Estimates, from a fitted model

Columns: ML-estimated mean atomic volume [Å³]; ML-estimated heat conductivity [W/(m K)]; ML-estimated melting point T_m [K]; ML-estimated maximum zone-centre phonon frequency [cm^-1]; ML-estimated hardness [GPa]
La4Te4S11, 25.5 4.23 1206 362 1.93
NaCd6Hg4MoO13, 14.35 1.16 1179 708 3.38
KCdZn2F7, 13.59 2.16 1130 557 2.20
RbBAs2O7, 14.31 2.15 1072 1171 4.62
K2NaBiI4.77Br1.23, 40.6 0.300 748 166 0.53
Zr0.87Ta1.13N3.03O0.12, 11.13 4.68 2268 839 17.0
Cs2LiScBr6, 32.6 0.60 934 257 0.94
TiTl2, 21.9 10.2 1080 185 1.30